Estimated by a model fitted to DFT

ML-HSE06 run on 4H-carborundum, Au substituting for Si paired with P substituting for Si (remark: shallow levels aren't counted) finished: transition level above valence band (+1/0) = 0.43 eV